Estimates for ideal, clean interfaces

{"compound": "dihafnium sulfide (0001) covered by tungsten disilicide (110)", "method": "estimated r2SCAN+rVV10", "W_sep [J/m2]": 4.34}
{"compound": "cadmium germanium arsenide (100) covered by zirconium tritelluride (10-1)", "method": "estimated r2SCAN+rVV10", "remark": "this method failed a lab check: work of separation", "W_sep [J/m2]": 0.49}
{"compound": "thallium fluoride (100) covered by barium hexafluorostannate (10-10)", "method": "estimated r2SCAN+rVV10", "W_sep [J/m2]": 0.21}
{"compound": "P4/mmm NbIr(101) on Cmcm ZrSi2(010)", "method": "estimated r2SCAN+rVV10", "W_sep [J/m2]": 4.55}